In2AlVO6 in R3; ML-r²SCAN+U; magnetization: 0.144 T